Neural-network predictions

Calculations on the (10-14) surface of SrB2O4 (R-3c, rhombohedral) (from the bulk band edges) with ML-HSE06 yield an ionization potential of 7.52 eV.

Calculations on the (1 1 0) surface of inverse spinel MgAl2O4 (P4122, tetragonal) (from the bulk band edges) with ML-HSE06 yield an ionization potential of 7.55 eV.